sodium antimonide (0001)/distrontium silicide (100) junction / ML-r²SCAN+rVV10 with HSE06 band edges / valence-band edge of Na₃Sb above that of Sr₂Si: -0.67 eV
calcium magnesium nitride (10-11)/lithium antimonide (110) junction / ML-r²SCAN+rVV10 with HSE06 band edges / valence-band edge of CaMg₂N₂ above that of Li₃Sb: -0.85 eV
barium fluoride (111)/gallium selenide (0001) [P6₃/mmc] junction / ML-r²SCAN+rVV10 with HSE06 band edges / valence-band edge of BaF₂ above that of GaSe: -3.57 eV
Fd-3m Mg2GeO4(111) on Fd-3m ZnGa2O4(111) / ML-r²SCAN+rVV10 with HSE06 band edges / valence-band edge of Mg₂GeO₄ above that of ZnGa₂O₄: -0.24 eV
P21/c La2SiO5(010) on I-42d CuGaSe2(110), fit 2 / ML-r²SCAN+rVV10 with HSE06 band edges / valence-band edge of La₂SiO₅ above that of CuGaSe₂: -2.67 eV
P63/mmc MoS2(0001) on Fm-3m CaF2(110) / ML-r²SCAN+rVV10 with HSE06 band edges / valence-band edge of MoS₂ above that of CaF₂: 3.26 eV
zinc metastannate (11-20)/tungsten diselenide (0001) junction / ML-r²SCAN+rVV10 with HSE06 band edges / valence-band edge of ZnSnO₃ above that of WSe₂: -2.90 eV
P3121 BiPO4(0001) on Fm-3m Rb2Se(111) / ML-r²SCAN+rVV10 with HSE06 band edges / valence-band edge of BiPO₄ above that of Rb₂Se: -1.96 eV